Machine-learning estimates, not calculations

## hafnia [No. 14], migration of the palladium interstitial, monoclinic, charge state +1
ML-estimated r2SCAN results
migration barrier: 2.91 eV

## zirconium mononitride [No. 225], vacancy-assisted diffusion of substitutional bromine on zirconium sites, rock-salt
ML-estimated r2SCAN results
migration barrier: 3.76 eV